# Neural-network predictions for materials that may not exist

[an ML model of a dielectric-dependent hybrid + SOC] BiGaO3/KTa0.5Sb0.5O3 interface on SrTiO3(001) (remark: this method failed a lab check): hole barrier from the first layer into the second = 1.40 eV
[an ML model of a dielectric-dependent hybrid + SOC] LaAl0.25Y0.75O3/Ba0.5Sr0.5TiO3 interface on SrTiO3(001) (remark: this method failed a lab check): hole barrier from the first layer into the second = -0.26 eV
[an ML model of a dielectric-dependent hybrid + SOC] LaAl0.5Sc0.5O3/La0.5Y0.5LuO3 interface on NaSbO3(001) (remark: this method failed a lab check): hole barrier from the first layer into the second = -0.63 eV
[an ML model of a dielectric-dependent hybrid + SOC] K0.5Na0.5TaO3/Sr0.5Ca0.5TiO3 interface on BaSn0.5Ge0.5O3(001) (remark: this method failed a lab check): hole barrier from the first layer into the second = -0.30 eV
[an ML model of a dielectric-dependent hybrid + SOC] SrTiO3/Sr0.5Pb0.5SnO3 interface on BiSc0.75In0.25O3(001) (remark: this method failed a lab check): hole barrier from the first layer into the second = -0.11 eV
[an ML model of a dielectric-dependent hybrid + SOC] Ca0.5Pb0.5Zr0.75Sn0.25O3/KTa0.75Sb0.25O3 interface on LaInO3(001) (remark: this method failed a lab check): hole barrier from the first layer into the second = 0.96 eV
[an ML model of a dielectric-dependent hybrid + SOC] PbHf0.25Ti0.75O3/NaNb0.75Sb0.25O3 interface on SrTiO3(001) (remark: this method failed a lab check): hole barrier from the first layer into the second = 1.41 eV
[an ML model of a dielectric-dependent hybrid + SOC] β-AlIn0.25Ga0.75O3/β-In0.25Ga1.75O3 interface on β-Al0.5Ga1.5O3(001) (remark: this method failed a lab check): hole barrier from the first layer into the second = -0.16 eV
[an ML model of a dielectric-dependent hybrid + SOC] YScO3/Y0.5Bi0.5GaO3 interface on LaYO3(001) (remark: this method failed a lab check): hole barrier from the first layer into the second = -0.60 eV
[an ML model of a dielectric-dependent hybrid + SOC] β-In0.25Ga1.75O3/β-Al0.25In0.25Ga1.5O3 interface on β-Al0.5In0.5GaO3(−201) (remark: this method failed a lab check): hole barrier from the first layer into the second = 0.00 eV
[an ML model of a dielectric-dependent hybrid + SOC] SrSnO3/YIn0.5Lu0.5O3 on BiInO3(001) (remark: this method failed a lab check): hole barrier from the first layer into the second = -0.84 eV
[an ML model of a dielectric-dependent hybrid + SOC] K0.5Ag0.5NbO3/NaTaO3 interface on SrTiO3(001) (remark: this method failed a lab check): hole barrier from the first layer into the second = 0.85 eV